Calculated results with some random noise added

We ran approximate HSE06 on a nearest-neighbor pair of Ta on the Hf site and a Ba_Hf substitution in monoclinic HfO2 (remark: the host may rearrange around Ba_Hf–Ta_Hf(+1); the host may rearrange around Ba_Hf(0)) and found that its energy gain upon Ba_Hf(0) + Ta_Hf(+1) → Ba_Hf–Ta_Hf(+1) is 0.01 eV.

We ran approximate HSE06 on the B_Si substitutional defect paired with one N atom in place of a host O atom at nearest-neighbour distance in low quartz (SiO2) and found that its binding energy (positive if they attract) (B_Si(-1) + N_O(0) → B_Si–N_O(-1)) is -0.16 eV.

We ran approximate HSE06 on Ta at a Zr site paired with interstitial O in monoclinic ZrO2 and found that its binding energy of the complex formed via Ta_Zr(+1) + O_i(+1) → Ta_Zr–O_i(+2) is -0.22 eV.

We ran approximate HSE06 on Zr at a site normally held by Al and the V_Al defect side by side in wurtzite AlN (remark: v_Al can rearrange into a lower defect) and found that its binding energy (positive if they attract) (between neutral defects) is 3.55 eV.

We ran approximate HSE06 on a nearest-neighbor pair of an As vacancy and Si replacing an Al atom in zinc-blende AlAs (space group F-43m) (remark: Si_Al–v_As can rearrange into a lower defect) and found that its position of the 0/-1 level above the VBM is 1.52 eV.

When P substituting for Si adjacent to P occupying one Ge site in SiGe, ordered as zinc blende (the real alloy is random) is calculated with approximate HSE06 (remark: P_Ge–P_Si can rearrange into a lower defect; P_Si(+1) can rearrange into a lower defect), the binding energy at E_F = the conduction band's bottom is 0.57 eV.

We ran approximate r2SCAN on Zn_i in the +2 charge state in rhombohedral LaAlO3 and found that its migration barrier (in all three dimensions) is 1.29 eV.

We ran approximate HSE06 on carbon in place of one arsenic atom beside a carbon atom occupying an arsenic site in zinc-blende GaAs and found that its binding energy of the neutral pair is -0.33 eV.

We ran approximate HSE06 on the 1NN complex of the Ga_Al substitutional defect with a single Al vacancy in α-Al2O3 (remark: Ga_Al–v_Al(+3) can rearrange into a lower defect; Ga_Al–v_Al can rearrange into a lower defect; v_Al(+2) can rearrange into a lower defect; the host may rearrange around v_Al(+2); v_Al can rearrange into a lower defect) and found that its reaction energy gain for Ga_Al(+1) + v_Al(+2) → Ga_Al–v_Al(+3) is -0.71 eV.

When a Ge vacancy beside a Si_Ge substitution in alpha-quartz GeO2 (space group P3121) is calculated with approximate HSE06 (remark: the host may rearrange around Si_Ge–v_Ge(-2); Si_Ge–v_Ge(-4) may not be converged; Si_Ge–v_Ge can rearrange into a lower defect), the transition level above valence band (-2/-4) is 4.6 eV.

When vacancy-mediated Zn_Ti (V_Ti partner) in Ti (hcp) is calculated with approximate r2SCAN, the migration barrier (within the (0 0 1) plane) is 0.8 eV.

We ran approximate HSE06 on oxygen at a nitrogen site next to an extra, interstitial hydrogen atom in wurtzite GaN and found that its position of the +2/0 level above the VBM is 2.57 eV.

We ran approximate HSE06 on the C_N-Mg_B complex in cubic BN and found that its pair binding energy for a Fermi level at the conduction band's bottom is -2.57 eV.

We ran approximate HSE06 on a single Ga atom replacing Hf as a nearest neighbour of the Ga_Hf substitutional defect in Hf0.5Zr0.5O2 in hafnia's polar orthorhombic form, with Hf and Zr in alternate (001) planes (remark: the host may rearrange around Ga_Hf–Ga_Hf(+1); a lower state of Ga_Hf–Ga_Hf(+1) may be missing; the host may rearrange around Ga_Hf(+1)) and found that its pair binding energy for a Fermi level at the host's own trapped hole's level is 1.25 eV.

When C substituting for N paired with substitutional Hf on the Si sublattice in beta-Si3N4 is calculated with approximate HSE06 (remark: some electrons of C_N–Hf_Si(-2) may be the host's own), the fixed-charge binding energy (q = -2) is -0.6 eV.

We ran approximate r2SCAN on substitutional Sc on the La sublattice diffusing with a La vacancy in the -3 charge state in La2O3 (hexagonal) and found that its migration energy (within the (0 0 1) plane) is 1.87 eV.

When the first-neighbour pair formed by Na on the Mg sublattice and the Mg vacancy in rock-salt MgO is calculated with approximate HSE06, the neutral binding energy is 1.08 eV.

We ran approximate HSE06 on the Mg_Si-O_i complex in 4H-SiC and found that its binding energy (positive if they attract) (Fermi level at the conduction band's bottom) is -1 eV.

When O on interstitial sites in Ta (bcc) is calculated with approximate r2SCAN, the activation energy for migration (in all three dimensions) is 1.78 eV.

We ran approximate HSE06 on the first-neighbour pair formed by Al on the Y sublattice and an interstitial H atom in cubic Y2O3 and found that its ε(+2/+1) above the valence band maximum is 0.5 eV.

When the V_O defect directly beside substitutional Si on the Zn site in zincite (ZnO) is calculated with approximate HSE06, the binding energy (positive if they attract) (Fermi level at the conduction band's bottom) is -0.97 eV.

We ran approximate HSE06 on As at a site normally held by B as a nearest neighbour of substitutional As on the B site in cubic BAs and found that its energy released by the reaction As_B(+1) + As_B(+1) → As_B–As_B(+2) is -0.16 eV.

When Se(S) diffusing via V(S) in charge state 0 in zinc-blende ZnS is calculated with approximate HSE06 (remark: The r2SCAN search in 64 sites also met a path whose top is at only about 2.9 eV; The lowest form's or the saddle's largest moves, in the smaller cell and then in HSE06, add up to over 0.8 Å, so HSE06's value is less sure), the migration energy (in all three dimensions) is 2.61 eV.

We ran approximate HSE06 on the C_Si-F_i complex in silicon and found that its energy released by the reaction C_Si(0) + F_i(+1) → C_Si–F_i(+1) is 0.7 eV.

We ran approximate HSE06 on the nearest-neighbour configuration of the V_O defect and a single O vacancy in wurtzite BeO (remark: v_O–v_O(+4) may not be converged) and found that its binding energy (positive if they attract) (Fermi level at the valence band's top) is -2.28 eV.

When Cd on In's site next to P on In's site in zinc-blende InP (space group F-43m) is calculated with approximate HSE06, the distance of the +1/0 level below the conduction band is 0.74 eV.

We ran approximate HSE06 on the F_O-Zr_In pair in bixbyite In2O3 and found that its binding energy (positive if they attract) (between neutral defects) is -0.47 eV.

We ran approximate HSE06 on the V_Ca defect as a nearest neighbour of a vacant Ca site in fluorite CaF2 (remark: the host may rearrange around v_Ca–v_Ca(-1); the host may rearrange around v_Ca–v_Ca(-2)) and found that its transition level for -1/-2 relative to the VBM is 1.94 eV.

We ran approximate r2SCAN on interstitial Cu diffusion in C (space group Fd-3m) (diamond-cubic, charge +1) (remark: The lowest form's or the saddle's largest moves, in the smaller cell and then in HSE06, add up to over 0.8 Å, so HSE06's value is less sure) and found that its activation energy for migration (in all three dimensions) is 0.23 eV.

When substitutional F on the O site and substitutional Ti on the Ga site on neighbouring sites in β-Ga2O3 is calculated with approximate HSE06, the binding energy (positive if they attract) (Fermi level at mid-gap) is -0.86 eV.

When F on the O sublattice and the V_O defect on neighbouring sites in rutile SnO2 (space group P42/mnm) is calculated with approximate HSE06, the binding energy (positive if they attract) (Fermi level at the valence band's top) is -0.21 eV.

We ran approximate r2SCAN on the +1 state of interstitial Cr atoms in GaP (space group F-43m) (zinc-blende, unpaired electrons: 5) and found that its migration barrier (in all three dimensions) is 0.59 eV.